Estimates for ideal, clean interfaces

{"formula": "Mo3Te4(10-11) (R-3) grown on Ni2Si(100) (Pnma)", "xc": "ML-predicted r2SCAN+rVV10", "ideal work of separation [J m-2]": 1.89}
{"formula": "R3m MoS2(0001) on Fm-3m CaF2(111)", "xc": "ML-predicted r2SCAN+rVV10", "ideal work of separation [J m-2]": 0.28}
{"formula": "ScAs(100) (Fm-3m) grown on TaP(101) (I41md)", "xc": "ML-predicted r2SCAN+rVV10", "ideal work of separation [J m-2]": 1.39}
{"formula": "TiN(001) deposited on calcite-structured MgCO3(10−14)", "xc": "ML-predicted r2SCAN+rVV10", "remark": "this method failed a lab check: a work of adhesion's change between two substrates", "ideal work of separation [J m-2]": 0.63}
{"formula": "Ag(100) (Fm-3m) grown on BN(100) (F-43m)", "xc": "ML-predicted r2SCAN+rVV10", "remark": "this method failed a lab check: work of separation", "ideal work of separation [J m-2]": 1.12}
{"formula": "P4/mmm MnPt(001) on I4/mcm Cr5B3(001)", "xc": "ML-predicted r2SCAN+rVV10", "ideal work of separation [J m-2]": 5.86}
{"formula": "YMg(100) (Pm-3m) grown on PrMg2(100) (Fd-3m)", "xc": "ML-predicted r2SCAN+rVV10", "ideal work of separation [J m-2]": 1.88}
{"formula": "Al(111) (Fm-3m) grown on Pr2O2Se(0001) (P-3m1)", "xc": "ML-predicted r2SCAN+rVV10", "remark": "this method failed a lab check: work of separation", "ideal work of separation [J m-2]": 1.16}